Machine-learning estimates for known or invented materials (not calculations)

Task: estimate the ML-r2SCAN on a learned potential's paths result for migration of the palladium vacancy in BaPd5 (space group P6/mmm) (path: the easiest).
Answer: migration energy barrier 1.20 eV

Q: What does ML-r2SCAN on a learned potential's paths give for migration of the oxygen vacancy in C7H12O4 (space group C2) (ion charge: -2, path: the easiest)?
A: The migration energy barrier is 1.01 eV.

Task: estimate the ML-r2SCAN+rVV10 on a learned potential's paths result for S_i diffusion in K3TaS4 (space group I-43m) (path: the easiest).
Answer: migration energy barrier 0.50 eV

Q: What does ML-r2SCAN on a learned potential's paths give for O_i diffusion in CaZrO3 (space group R-3) (path: the easiest)?
A: The migration energy barrier is 1.17 eV.

Q: What does ML-r2SCAN on a learned potential's paths give for migration of the oxygen vacancy in TeO3 (space group P21/c) (ion charge: -2, path: the easiest)?
A: The migration energy barrier is 1.19 eV.

Q: What does ML-r2SCAN on a learned potential's paths give for migration of the iron vacancy in TaFeC (space group Pnma) (path: the easiest)?
A: The migration energy barrier is 2.32 eV.

Task: estimate the ML-r2SCAN on a learned potential's paths result for Ba_i diffusion in Ba3Ag3Au2 (space group P-62m) (path: the easiest).
Answer: migration energy barrier 0.42 eV

Task: estimate the ML-HSE06 on a learned potential's paths result for migration of the oxygen vacancy in Sr3Fe4Cu2O12 (space group P2/m) (ion charge: -2, path: the easiest).
Answer: migration energy barrier 0.87 eV

Task: estimate the ML-r2SCAN+rVV10 on a learned potential's paths result for Se migration by the interstitial mechanism in Li3PaSe4 (space group P2/c) (path: the easiest).
Answer: migration energy barrier 0.36 eV

Q: What does ML-r2SCAN on a learned potential's paths give for Zn_i diffusion in ZnV2S6 (space group C2/m) (ion charge: 2, path: the easiest)?
A: The migration energy barrier is 0.51 eV.

Q: What does ML-r2SCAN on a learned potential's paths give for B migration by the vacancy mechanism in CoB (space group Cmcm) (path: the easiest)?
A: The migration energy barrier is 0.90 eV.

Task: estimate the ML-r2SCAN+rVV10 on a learned potential's paths result for migration of the selenium vacancy in GaSiSe3 (space group P-31m) (ion charge: -2, path: the easiest).
Answer: migration energy barrier 1.34 eV

Task: estimate the ML-r2SCAN+rVV10 on a learned potential's paths result for Li migration by the vacancy mechanism in Li2SnSe3 (space group Cc) (charge: 1, path: the easiest).
Answer: migration energy barrier 0.45 eV

Q: What does ML-r2SCAN on a learned potential's paths give for Ag migration by the vacancy mechanism in AgAlS2 (space group I-42d) (charge: 1, path: the easiest)?
A: The migration energy barrier is 0.48 eV.

Task: estimate the ML-r2SCAN on a learned potential's paths result for migration of the gallium vacancy in Ru2Ga3 (space group I4/mmm) (path: the easiest).
Answer: migration energy barrier 0.67 eV

Q: What does ML-r2SCAN on a learned potential's paths give for migration of the oxygen vacancy in ThO2 (space group P-43m) (path: the easiest)?
A: The migration energy barrier is 0.63 eV.

Task: estimate the ML-r2SCAN on a learned potential's paths result for migration of the lanthanum vacancy in La2Si2O7 (space group P-1) (ion charge: 3, path: the easiest).
Answer: migration energy barrier 2.96 eV

Q: What does ML-r2SCAN on a learned potential's paths give for Ni_i diffusion in NiF2 (space group I41/amd) (ion charge: 2, path: the easiest)?
A: The migration energy barrier is 0.94 eV.

Q: What does ML-r2SCAN on a learned potential's paths give for migration of the potassium vacancy in K3BP2 (space group P4/mbm) (ion charge: 3, path: the easiest)?
A: The migration energy barrier is 0.32 eV.

Q: What does ML-r2SCAN+U on a learned potential's paths give for Sr migration by the vacancy mechanism in Sr2Ti6O13 (space group C2/m) (charge: 2, path: the easiest)?
A: The migration energy barrier is 2.60 eV.

Task: estimate the ML-r2SCAN on a learned potential's paths result for B_i diffusion in CaB2C4 (space group Ama2) (ion charge: 2, path: the easiest).
Answer: migration energy barrier 1.11 eV

Q: What does ML-r2SCAN on a learned potential's paths give for migration of the oxygen vacancy in ThB2O5 (space group P3121) (ion charge: -2, path: the easiest)?
A: The migration energy barrier is 0.63 eV.

Q: What does ML-r2SCAN on a learned potential's paths give for O_i diffusion in Cs2RbO (space group C2/m) (path: the easiest)?
A: The migration energy barrier is 0.59 eV.

Task: estimate the ML-HSE06 on a learned potential's paths result for H migration by the vacancy mechanism in Sr3La(SiN2)2H5 (space group Cm) (charge: -1, path: the easiest).
Answer: migration energy barrier 0.68 eV